| formula | method | remark | estimated E_g (Tauc) [eV] |
|---|---|---|---|
| a-Al2O3-TiO2-HfO2-ZrO2 (molar ratio 25.8:28.9:27.7:17.6) | ML-r²SCAN with HSE06's shift | a learned potential made the glass; this method failed a lab check | 4.38 |
| a-SiO2-CaO (molar ratio 74:26) | ML-r²SCAN with HSE06's shift | a learned potential made the glass; this method failed a lab check | 6.71 |
| amorphous Zn61Si18In12W9 oxide | ML-r²SCAN with HSE06's shift | a learned potential made the glass; this method failed a lab check | 3.47 |
| a-Ta2O5-Nb2O5-La2O3 (molar ratio 38:34:28) | ML-r²SCAN with HSE06's shift | a learned potential made the glass; this method failed a lab check | 4.56 |
| amorphous CaO-doped WO3 (8 mol% CaO) | ML-r²SCAN with HSE06's shift | a learned potential made the glass; this method failed a lab check | 4.03 |
| amorphous N55Bi45 oxide | ML-r²SCAN with HSE06's shift | a learned potential made the glass; this method failed a lab check | 3.82 |
| amorphous Ge27Se59S14 | ML-r²SCAN with HSE06's shift | a learned potential made the glass; this method failed a lab check | 1.82 |
| amorphous Ta69Ba17As14 oxide | ML-r²SCAN with HSE06's shift | a learned potential made the glass; this method failed a lab check | 4.75 |
| a-TeO2-La2O3-Ta2O5-Bi2O3 (molar ratio 82.4:7.1:5.3:5.3) | ML-r²SCAN with HSE06's shift | a learned potential made the glass; this method failed a lab check | 3.70 |
| amorphous Y51Ti21Zr15Si13 oxide | ML-r²SCAN with HSE06's shift | a learned potential made the glass; this method failed a lab check | 4.59 |
| a-TiO2-HfO2 (40 mol% HfO2, balance TiO2) | ML-r²SCAN with HSE06's shift | a learned potential made the glass; this method failed a lab check | 4.14 |
| amorphous Si92Zr8 oxynitride with 62% N | ML-r²SCAN with HSE06's shift | a learned potential made the glass; this method failed a lab check | 3.80 |
| amorphous PbO/SiO2-doped ZrO2 (13 mol% PbO and 7 mol% SiO2) | ML-r²SCAN with HSE06's shift | a learned potential made the glass; this method failed a lab check | 4.45 |
| amorphous TiO2/Al2O3-doped Ta2O5 (13.1 mol% TiO2 and 6.5 mol% Al2O3) | ML-r²SCAN with HSE06's shift | a learned potential made the glass; this method failed a lab check | 4.60 |
| amorphous Hf73Zr20Ba7 oxide | ML-r²SCAN with HSE06's shift | a learned potential made the glass; this method failed a lab check | 5.36 |
| amorphous La46Al27Hf27 oxide | ML-r²SCAN with HSE06's shift | a learned potential made the glass; this method failed a lab check | 5.57 |